Read every value below as a machine-learned estimate of what the stated method would give, not as a calculation or measurement. Some random noise has been added.

Evaluating the complex binding energy for neutral defects (energy released on pairing) for the Na–Fe complex (Na_Ge–Fe_i) in diamond-cubic Ge (Fd-3m, No. 227) with ML-predicted HSE06 gives about 2.3 eV.
The ML-predicted HSE06 result for the E_b (neutral pair from neutral constituents, energy released on pairing) of a substitutional As impurity adjacent to the Cr interstitial in diamond-cubic Ge is 0.62 eV.
ML-predicted HSE06 predicts the binding energy E$_b$ (neutral pair from neutral constituents, positive = bound) for a fluorine–hydrogen defect pair ($\mathrm{F_{i}}$–$\mathrm{H_{Ge}}$) in zinc-blende SiGe (modeled as an ordered alloy) to be 2.5 eV.
For the complex formed when an extra Nb atom between lattice sites joins a vacancy decorated with three Ga on adjacent substitutional sites in Ge (remark: all defects neutral), the interstitial trapping energy expected from ML-predicted HSE06 is 3.0 eV.
Here the binding energy of the complex (energy cost of separating the pair) for neutral defects for a nearest-neighbor N$_{Ge}$–Al$_{Ge}$ pair in Ge is given by ML-predicted HSE06 as about 1.64 eV.
The value we adopt for the ML-predicted HSE06 incremental interstitial binding energy of one Pt atom in an interstitial position attached to the vacancy-centred CV cluster in diamond-cubic Ge (Fd-3m) (remark: all defects neutral) is 4.21 eV.
